Surrogate-model predictions

Compound, Space group, Case, Method, Remark, Result
AlN, -, As at the N position complexed with Re at the Al position, surrogate HSE06, shallow levels aren't counted, transition level above valence band (+1/0) 3.33 eV
Si, -, substitutional Ag atom complexed with Na at an interstitial site, estimated HSE06, shallow levels aren't counted, transition level above valence band (0/-1) 0.77 eV
beta-Ga2O3, -, F at the O position complexed with Se at the O position, ML-predicted HSE06, shallow levels aren't counted, transition level above valence band (+3/+1) 1.09 eV
α-quartz SiO2, P3_221, Li at an interstitial site complexed with a native O interstitial, ML-estimated HSE06, shallow levels aren't counted, transition level above valence band (0/-1) 3.18 eV
monoclinic ZrO2, P2_1/c, Ba at the Zr position complexed with Ga at the Zr position, surrogate HSE06, shallow levels aren't counted, transition level above valence band (-1/-3) 2.21 eV
rutile SnO2, -, Co at an interstitial site complexed with Cr at an interstitial site, ML-predicted HSE06, shallow levels aren't counted, transition level above valence band (+5/+4) 1.08 eV
ferroelectric orthorhombic HfO2, -, I at the O position complexed with a native O interstitial, ML-predicted HSE06, shallow levels aren't counted, transition level above valence band (+1/-1) 2.18 eV
c-In2O3, -, Mg at the In position complexed with Mn at the In position, ML-estimated HSE06, shallow levels aren't counted, transition level above valence band (0/-1) 1.93 eV
diamond (C), -, substitutional S atom complexed with Cu at an interstitial site, estimated HSE06, shallow levels aren't counted, transition level above valence band (+3/+2) 0.48 eV
θ-Al2O3, C2/m, F at the O position complexed with Lu at the Al position, ML-estimated HSE06, shallow levels aren't counted, transition level above valence band (+1/-1) 5.65 eV
GaN, -, Mn at an interstitial site complexed with a native N interstitial, ML-predicted HSE06, shallow levels aren't counted, transition level above valence band (+1/0) 2.41 eV
BN, F-43m, Ge at the B position complexed with Ni at the B position, estimated HSE06, shallow levels aren't counted, transition level above valence band (+1/0) 1.08 eV
3C-SiC, -, Cr at the C position complexed with H at an interstitial site, surrogate HSE06, shallow levels aren't counted, transition level above valence band (+3/+1) 0.5 eV